Estimated by a model fitted to DFT

monoclinic HfO2 (space group P2_1/c), Nb_Hf–F_O pair by surrogate HSE06 => binding energy (positive if they attract) (Fermi level at the host's own trapped hole's level) -0.31 eV
α-quartz SiO2 (space group P3221), B on Si's site next to a vacancy of Si by surrogate HSE06 (remark: shallow levels aren't counted) => transition level below conduction band (-2/-3) 2.62 eV
alpha-GaN, N_i–Li_i pair by ML-estimated HSE06 => binding energy (positive if they attract) (Li_i(+1) + N_i(-1) → Li_i–N_i(0)) 1.4 eV
tetragonal HfSiO4 (space group I4_1/amd), Mn_i–Zr_Hf pair by surrogate HSE06 => binding energy (positive if they attract) (between neutral defects) 0.24 eV
corundum Al2O3, Sn interstitial migration, doubly positive by surrogate r²SCAN => migration barrier 2.51 eV
wurtzite AlN, Ni_i–Ti_Al pair by surrogate HSE06 => binding energy (positive if they attract) (Fermi level at the valence band's top) -1.28 eV
m-ZrO2, Li_i–Sr_Zr pair by ML-HSE06 => binding energy (positive if they attract) (between neutral defects) 3.99 eV
h-BN (space group P6_3/mmc), Re_B–La_B pair by ML-HSE06 => binding energy (positive if they attract) (La_B(0) + Re_B(-1) → La_B–Re_B(-1)) 1.1 eV
HfZrO4 (space group Pc), Na on Hf's site next to Ta on Hf's site, an ordered alloy by surrogate HSE06 (remark: shallow levels aren't counted) => transition level below conduction band (+1/0) 4.69 eV
4H-SiC, V_Si-mediated I_Si diffusion, doubly negative by ML-estimated HSE06 => migration barrier 3.98 eV
CuAu-I ordered In0.5Ga0.5As (space group P-4m2), Cl_i–Ge_Ga pair, compositionally ordered alloy by ML-estimated HSE06 => binding energy (positive if they attract) (Ge_Ga(+1) + Cl_i(+1) → Ge_Ga–Cl_i(+2)) -0.19 eV
diamond (C), Cl at an interstitial site paired with vanadium at a substitutional site by ML-HSE06 => binding energy (positive if they attract) (vanadium_C(-1) + Cl_i(-1) → vanadium_C–Cl_i(-2)) 1.46 eV